# Output of a DFT surrogate for materials that may not exist (not simulated directly)

compound & space group & method & imaginary part of the dielectric function at 633 nm \\
\hline
NbCrRu2 & Fm-3m & ML-DFT (r2SCAN) & 34.2 \\
MgCr3 & Cmmm & ML-DFT (r2SCAN) & 23.0 \\
Y$_{2}$Co$_{3}$ZnGa$_{4}$ & P$\bar{4}$m2 & ML-DFT (r2SCAN) & 16.5 \\
HfZr$_{2}$Rh & P4mm & ML-DFT (r2SCAN) & 25.0 \\
CaAu$_{2}$In$_{2}$ & P4/nmm & ML-DFT (r2SCAN) & 14.6 \\
Hf$_{3}$Mn$_{2}$RhMg$_{3}$ & P$\bar{6}$2m & ML-DFT (r2SCAN) & 20.3 \\
TiSc$_{3}$P$_{4}$ & Pm & ML-DFT (r2SCAN) & 13.9 \\
SrYRhPd & F-43m & ML-DFT (r2SCAN) & 12.3 \\
ScCo$_{4}$P$_{2}$ & P4$_{2}$/mnm & ML-DFT (r2SCAN) & 23.5 \\
MgGa$_{4}$Au & F$\bar{4}$3m & ML-DFT (r2SCAN) & 31.5 \\
SnHfNi$_{6}$ & C2/m & ML-DFT (r2SCAN) & 20.4 \\
ZrAgSi & P$\bar{6}$m2 & ML-DFT (r2SCAN) & 20.8 \\